Values estimated by a neural network for known or invented materials (not calculations)

ML-r²SCAN with HSE06 band edges run on TiPt₈/gallium nitride (0001) interface (remark: this method failed a lab check) finished: electron barrier = 1.64 eV
ML-r²SCAN run on VRu₃ (P6̄m2) finished: mean linear thermal expansion at 300 K = 7.6 ppm/K